Formula	Symmetry	System	Method	Remark	Result
Cd3O2Cl2	P2_1/c	-	ML-r2SCAN	without LO-TO splitting	highest zone-center phonon 521 cm-1
Ni53Mo12B35 amorphous alloy (at.%)	-	-	ML-r2SCAN	a learned potential made the glass	density 8.14 g/cm³
a-Ge45As9Te18Se28 (at.%)	-	-	ML-r2SCAN+D3	a learned potential made the glass	formation energy -0.02 eV/atom
Pnma YCrO3(100) on Fm-3m LaP(100)	-	-	ML-r2SCAN+rVV10	this method failed a lab check	work of separation 1.21 J/m²
CsRbCoCl4	P21/m	-	ML-r2SCAN+U+rVV10	-	hole mass 9.5 m_e
AlAs–AlGaAs (6.25% Al) heterointerface on a (001) In0.125Al0.875As substrate	-	-	ML-HSE06 + spin-orbit coupling	this method failed a lab check	hole barrier from the first layer into the second -0.57 eV
amorphous Si38B31N31 at 2.415 g/cm³	-	-	ML-r2SCAN+rVV10	a learned potential made the glass	Young's modulus 161 GPa
GaAs (110) [F-43m] contacted by ErMg (110) [Pm-3m]	-	-	ML-r2SCAN+rVV10 with HSE06 band edges	this method failed a lab check; 4f levels left out	electron barrier 0.52 eV
R-3m NaScO2(10-11) on I4/m Nb4N5(100), fit 2	-	-	ML-r2SCAN+rVV10	this method failed a lab check	work of separation 1.46 J/m²
Ba3Fe2Ir4	P3	-	ML-r2SCAN	-	formation energy -0.12 eV/atom
Zn(NH2)F	I2_12_12_1	-	ML-r2SCAN+rVV10	-	electron effective mass 0.48 m_e
Ga(NbO3)3	P63	F on O's site	ML-HSE06	further charges may be stable	transition level above valence band (+1/0) 4.10 eV